Estimated by a model fitted to DFT

cubic boron nitride, complex of nickel at the boron position and magnesium at the boron position | ML-estimated HSE06 | complex binding energy (energy cost of separating the pair) for Mg(B)⁻ + Ni(B)⁰ ⇌ (Mg(B)–Ni(B))⁻: 0.36 eV
wurtzite aluminum nitride, complex of interstitial beryllium and iron at the aluminum position | ML-estimated HSE06 | complex binding energy (energy cost of separating the pair) for neutral defects: 1.38 eV
ferroelectric orthorhombic hafnia, complex of an oxygen interstitial and iron at the hafnium position | surrogate HSE06 (remark: shallow levels aren't counted) | E(3−/4−) - E_VBM: 3.56 eV
theta-Al2O3 [C2/m], Ge on Al's site next to a vacancy of O | ML-estimated HSE06 | complex binding energy (energy cost of separating the pair) for Fermi level in the middle of the gap: 1.55 eV
hexagonal gallium(III) nitride, complex of niobium at the gallium position and molybdenum at the gallium position | estimated HSE06 (remark: shallow levels aren't counted) | E(3+/2+) - E_VBM: 1.43 eV
alpha-quartz silicon dioxide, complex of interstitial carbon and boron at the silicon position | surrogate HSE06 (remark: shallow levels aren't counted) | E(+/0) - E_VBM: 4.04 eV
2H-molybdenum disulphide, complex of magnesium at the molybdenum position and iron at the molybdenum position | surrogate HSE06 | complex binding energy (energy cost of separating the pair) for Fe(Mo)⁰ + Mg(Mo)⁻ ⇌ (Fe(Mo)–Mg(Mo))⁻: 0.15 eV
disilicon dinitride oxide [Cmc2_1], complex of selenium at the oxygen position and carbon at the nitrogen position | ML-HSE06 (remark: shallow levels aren't counted) | E(2+/+) - E_VBM: 0.38 eV
cubic Y2O3 [Ia-3], Mg on Y's site next to interstitial vanadium (V, which isn't a vacancy) | estimated HSE06 (remark: shallow levels aren't counted) | E_CBM - E(2+/+): 2.93 eV
silicon-I, complex of interstitial vanadium and interstitial chromium | estimated HSE06 (remark: shallow levels aren't counted) | E(+/0) - E_VBM: 1.06 eV
monoclinic gallium(III) oxide, complex of interstitial vanadium and interstitial copper | surrogate HSE06 (remark: shallow levels aren't counted) | E(2+/+) - E_VBM: 3.51 eV
4H-silicon carbide, diffusion of carbon-site strontium via carbon vacancies, q = -4 | surrogate r2SCAN | migration barrier: 4.42 eV